Output of a DFT surrogate.

With ML-r2SCAN+U, we obtain for CuMn2O4 (space group Imma) (at 300 K) a phonon thermal conductivity of the isotopically pure crystal of 7.4 W/mK.

With ML-DFT (r2SCAN), we obtain for tantala (space group C2/c) a mean linear CTE at 300 K of 3.2 ppm/K.

Calculations on a-Zr$_{0.76}$Ti$_{0.17}$Hf$_{0.07}$O$_{2}$ with ML-r2SCAN+rVV10 (remark: a learned potential made the glass) yield a density of 5.58 g/cm^3.

With ML-r2SCAN with HSE06 band edges, we obtain for a missing Mn atom in delafossite CuMnO$_{2}$ (space group R$\bar{3}$m) (remark: further charges may be stable) an acceptor ionization energy (−/0) of 0.62 eV.

Calculations on Na$_{4}$SnP$_{6}$O$_{18}$ (111) (space group P1) (from the bulk band edges) with ML-hybrid DFT (HSE06) yield an ionization energy of 7.05 eV.

With ML-r2SCAN+rVV10 with HSE06 band edges, we obtain for the Ir (111)/single-layer HfSe$_{2}$ contact (remark: this method failed a lab check) a Schottky barrier height for electrons of 0.43 eV.

With ML-r2SCAN+U+rVV10 and HSE06, we obtain for FeB2F8 (space group P-1) a static k value of 4.01.

With ML-DFT (r2SCAN), we obtain for IrO$_{2}$/Ga$_{2}$AsSb (001) an interface energy per unit area of -1.82 J/m^2.

With ML-r2SCAN with HSE06's shift, we obtain for a-Zr$_{0.55}$Te$_{0.27}$Nb$_{0.18}$O$_{2.09}$ (remark: a learned potential made the glass; this method failed a lab check) a predicted E$_{g}$ (Tauc) of 4.03 eV.

With ML-hybrid DFT (HSE06), we obtain for substitutional Ge on the In site in InAl$_{3}$Sb$_{4}$ (indium aluminum antimonide) (space group P$\bar{4}$3m) (remark: further charges may be stable) a trap level E$_{t}$ − E$_{v}$ (0/+) of 1.24 eV.

With ML-DD-RSH-CAM with spin-orbit coupling, we obtain for Zn$_{2}$TiSiN$_{4}$ (space group Cc) a predicted band-gap energy of 4.24 eV.

Calculations on Si on O's site in Li2O (space group Pnma) with ML-r2SCAN with HSE06 band edges (remark: further charges may be stable) yield an acceptor ionization energy (−/0) of 4.06 eV.

Calculations on a crystalline Mo$_{3}$Ti electrode on a-Al$_{2}$O$_{3}$ with ML-DFT (r2SCAN) (remark: a learned potential made the glass) yield a work of separation W$_{sep}$ without relaxation of 2.72 J/m^2.

With ML-DFT (r2SCAN), we obtain for V$_{6}$Ru$_{5}$B (vanadium ruthenium boride) (space group C2/m) an unscreened plasma frequency of 2.76 eV.

With ML-DFT (r2SCAN), we obtain for Mg$_{2}$NiIr$_{5}$ intermetallic (space group P4/mmm) a bulk elastic modulus of 229 GPa.

With ML-r2SCAN+rVV10, we obtain for Sn2SbAu3S6 (space group Pc) a conduction-band effective mass of 0.52 m_0.

Calculations on the (310) surface of orthorhombic Au4SmGe2 (space group Cmmm) with ML-DFT (r2SCAN) yield a vacuum work function of 4.47 eV.

With ML-r2SCAN+rVV10, we obtain for the TiSe$_{2}$/single-layer PtS$_{2}$ contact an ideal work of separation (unrelaxed) of 0.29 J/m^2.

With ML-DFT (r2SCAN), we obtain for Sc$_{2}$HfGa$_{5}$ intermetallic (space group I4mm) a bulk elastic modulus of 95 GPa.

With ML-DFT (r2SCAN), we obtain for a stack with a mixed oxide of holmium (50%) and tungsten (50%) between amorphous SiO$_{2}$ and amorphous HfO$_{2}$ (remark: a learned potential made the glass; this method failed a lab check; the HfO2 is largely crystalline) a ΔV$_{th}$ of -0.187 V.

With ML-DFT (r2SCAN), we obtain for Ta$_{2}$V$_{3}$Co intermetallic (space group R$\bar{3}$m) a predicted band-gap energy of 0.00 eV.

Calculations on ZnTe (110) [F$\bar{4}$3m] on NbAs (001) [I4$_{1}$md], coincidence cell 2 with ML-r2SCAN+rVV10 (remark: this method failed a lab check) yield an ideal work of separation of 2.26 J/m^2.

Calculations on β-Al0.75In0.25GaO3/β-Al1.5Ga0.5O3 on β-Ga2O3(−201) with an ML model of a dielectric-dependent hybrid with spin–orbit coupling (remark: this method failed a lab check) yield a band offset CBM(β-Al$_{1.5}$Ga$_{0.5}$O$_{3}$) − CBM(β-Al$_{0.75}$In$_{0.25}$GaO$_{3}$) of 0.67 eV.

With ML-DFT (r2SCAN), we obtain for amorphous Sb36S37Te27 (remark: a learned potential made the glass) a static relative permittivity ε$_{r}$ of 32.8.

With ML-DFT (r2SCAN), we obtain for the (110) surface plane of CaMgGe (calcium magnesium germanide) (space group Amm2) a surface energy of 0.88 J/m^2.

With ML-DFT (r2SCAN), we obtain for the (111) surface plane of BiCd intermetallic (space group Pm$\bar{3}$m) a surface energy of 0.28 J/m^2.

Calculations on Mg solute in Ni at 750 K with ML-DFT (r2SCAN) yield a ΔG$_{seg}$ at grain boundaries of -0.55 eV.

With ML-DFT (r2SCAN), we obtain for the (0001) surface of Mg4BeB7 (space group P-6m2) a surface energy of 1.25 J/m^2.

Calculations on CsKAl$_{2}$TeSe$_{3}$ (space group P1) with ML-DFT (r2SCAN) yield a bulk elastic modulus of 16.0 GPa.

With ML-hybrid DFT (HSE06), we obtain for a-Al$_{0.42}$Mg$_{0.26}$Ta$_{0.23}$Si$_{0.09}$O$_{1.645}$ (remark: a learned potential made the glass) a predicted bandgap with tail states of 5.15 eV.

With ML-DFT (r2SCAN), we obtain for Fe$_{7}$La intermetallic (space group Im$\bar{3}$m) a formation energy per atom of 0.16 eV per atom.

Calculations on Pb$_{3}$(BO$_{3}$)$_{2}$ (space group C2/m) with ML-r2SCAN+U and HSE06 yield a static k value of 17.2.